Machine-learning estimates, not calculations

estimated r²SCAN+rVV10 run on orthorhombic BiGaO3(001) on top of orthorhombic Y3TaO7(010) finished: separation work = 1.4 J m-2